Estimated by a model fitted to DFT

At the estimated r2SCAN+rVV10 level, the YMg(110)/Ta<sub>2</sub>GaC(0001) interface shows a work of separation of 3.31 J/m².
At the estimated r2SCAN+rVV10 level, Fm-3m Pt(111) on P-62m CaAgAs(0001) (remark: this method failed a lab check: work of separation) shows a work of separation of 1.78 J/m².
At the estimated r2SCAN+rVV10 level, the Hf<sub>5</sub>Ge<sub>3</sub>(10-10)/VH<sub>2</sub>(111) interface shows a work of separation of 3.29 J/m².
At the estimated r2SCAN+rVV10 level, the Y<sub>3</sub>Ge<sub>5</sub>(010)/TiSi(001) interface shows a work of separation of 1.72 J/m².
According to estimated r2SCAN+rVV10, Al(001) deposited on Li<sub>2</sub>O(111) (remark: this method failed a lab check: a work of adhesion's change between two substrates) has a work of separation of 0.45 J/m².
According to estimated r2SCAN+rVV10, the Ca<sub>4</sub>P<sub>2</sub>O(001)/Sr<sub>4</sub>As<sub>2</sub>O(001) interface has a work of separation of 0.65 J/m².
According to estimated r2SCAN+rVV10, the PdHg(110)/hexagonal CdSe(0001)B interface (remark: this method failed a lab check: work of separation) has a work of separation of 0.97 J/m².
According to estimated r2SCAN+rVV10, Ni(111) deposited on Sc-ended ScB<sub>2</sub>(11−21) (remark: this method has passed no lab check, and failed one on pairs that react) has a work of separation of 3.1 J/m².
At the estimated r2SCAN+rVV10 level, the Ni<sub>3</sub>B(001)/NaScO<sub>2</sub>(10-14) interface (remark: this method failed a lab check: work of separation) shows a work of separation of 1.43 J/m².
At the estimated r2SCAN+rVV10 level, the Er<sub>2</sub>O<sub>2</sub>Se(01-11)/MgNb<sub>2</sub>O<sub>6</sub>(100) interface shows a work of separation of 0.86 J/m².
At the estimated r2SCAN+rVV10 level, the hexagonal GaN(10-10)/RbSmO<sub>2</sub>(10-14) interface shows a work of separation of 1 J/m².
At the estimated r2SCAN+rVV10 level, the Ti<sub>5</sub>Si<sub>3</sub>(0001)/NbIr<sub>3</sub>(100) interface shows a work of separation of 5.12 J/m².
At the estimated r2SCAN+rVV10 level, the TiB(001)/CoSi(100) interface shows a work of separation of 3.93 J/m².
At the estimated r2SCAN+rVV10 level, P-62m Pt2Ge(11-21) on Pm-3m YPd3(111) shows a work of separation of 3.13 J/m².
According to estimated r2SCAN+rVV10, P63/mmc MnAs(10-10) on Fm-3m Pt(110) has a work of separation of 3.27 J/m².
According to estimated r2SCAN+rVV10, the Gd<sub>2</sub>BiO<sub>2</sub>(001)/IrO<sub>2</sub>(101) interface has a work of separation of 4.17 J/m².
At the estimated r2SCAN+rVV10 level, CuAu(101) deposited on YPO<sub>4</sub>(100) (remark: this method failed a lab check: a work of adhesion's change between two substrates) shows a work of separation of 0.72 J/m².
According to estimated r2SCAN+rVV10, R-3c LaCuO3(01-12) on Pm-3n Nb3Te(100) has a work of separation of 7.5 J/m².
According to estimated r2SCAN+rVV10, the YNi<sub>2</sub>(110)/CdAs<sub>2</sub>O<sub>6</sub>(10-10) interface (remark: this method failed a lab check: work of separation) has a work of separation of 4.01 J/m².
At the estimated r2SCAN+rVV10 level, the NbAu<sub>2</sub>(10-11)/ErAuSn(110) interface (remark: this method failed a lab check: work of separation) shows a work of separation of 2.8 J/m².
At the estimated r2SCAN+rVV10 level, the CuSe<sub>2</sub>(010)/RbBr(100) interface (remark: this method failed a lab check: work of separation) shows a work of separation of 0.25 J/m².
According to estimated r2SCAN+rVV10, the tetragonal YSi<sub>2</sub>(001)/PrHg(111) interface has a work of separation of 2.01 J/m².
At the estimated r2SCAN+rVV10 level, the CaNb<sub>2</sub>O<sub>6</sub>(100)/KH(110) interface shows a work of separation of 1.16 J/m².
At the estimated r2SCAN+rVV10 level, R-3m BaNiF6(11-20) on P42/mmc PtS(110) shows a work of separation of 0.66 J/m².
According to estimated r2SCAN+rVV10, NiAl(110) on KMgF3(110) (cubic perovskite structure) (remark: this method failed a lab check: a work of adhesion's change between two substrates) has a work of separation of 0.55 J/m².
At the estimated r2SCAN+rVV10 level, the TaNi<sub>3</sub>(001)/SiTe<sub>2</sub>(0001) interface shows a work of separation of 2.38 J/m².
According to estimated r2SCAN+rVV10, the Ni<sub>3</sub>Si(111)/KErTe<sub>2</sub>(10-14) interface (remark: this method failed a lab check: work of separation) has a work of separation of 1.39 J/m².
At the estimated r2SCAN+rVV10 level, Li(110) on VN(001) (rock salt structure) (remark: this method has passed no lab check, and failed one on pairs that react) shows a work of separation of 1.89 J/m².
According to estimated r2SCAN+rVV10, P6/mmm YbSi2(10-11) on Fm-3m ScSe(100) has a work of separation of 1.14 J/m².
At the estimated r2SCAN+rVV10 level, P63/mmc Os(0001) on Fm-3m LiF(100) (remark: this method failed a lab check: work of separation) shows a work of separation of 0.42 J/m².
At the estimated r2SCAN+rVV10 level, the SrIn<sub>2</sub>O<sub>4</sub>(001)/SrS(100) interface shows a work of separation of 0.87 J/m².
According to estimated r2SCAN+rVV10, the V<sub>2</sub>GaC(0001)/MoP(0001) interface has a work of separation of 5.71 J/m².